compound & theory & remark & E_c − E_F at the interface [eV] \\
\hline
Co2Si(100) on Sr4As2O(001) & ML-r2SCAN+rVV10 with HSE06 band edges & this method failed a lab check & 0.52 \\
Pnma Fe3C(110) on I4/mmm Ba4As2O(001) & ML-r2SCAN+rVV10 with HSE06 band edges & this method failed a lab check & 0.14 \\
ZrN(100) on RbSmS2(0001) & ML-r2SCAN+rVV10 with HSE06 band edges & this method failed a lab check; 4f levels left out & 2.40 \\
Ti3B4(001) on BaZrO3(100) & ML-r2SCAN+rVV10 with HSE06 band edges & this method failed a lab check & 0.75 \\
Mo2GaC(10-10) on InGaP2(100) [zincblende (110)] & ML-r2SCAN+rVV10 with HSE06 band edges & this method failed a lab check & 0.75 \\
PtAl(100) on CaWO4(112) & ML-r2SCAN+rVV10 with HSE06 band edges & this method failed a lab check & 1.08 \\
P-6m2 NbN(10-10) on Pnma Ca2Ge(011) & ML-r2SCAN+rVV10 with HSE06 band edges & this method failed a lab check & 0.69 \\
WB(001) on Nb2O5(001) [P2_1/m] & ML-r2SCAN+rVV10 with HSE06 band edges & this method failed a lab check & 0.43 \\
PtIn2(110) on CaIr2P2(0001) & ML-r2SCAN+rVV10 with HSE06 band edges & this method failed a lab check & 0.47 \\
NiAl(110) on LaLuO3(111) & ML-r2SCAN+rVV10 with HSE06 band edges & this method failed a lab check & 3.22 \\
PtIn2(110) on cubic BN(100) & ML-r2SCAN+rVV10 with HSE06 band edges & this method failed a lab check & 3.61 \\
W2B(101) on MgSiN2(010) & ML-r2SCAN+rVV10 with HSE06 band edges & this method failed a lab check & 2.69 \\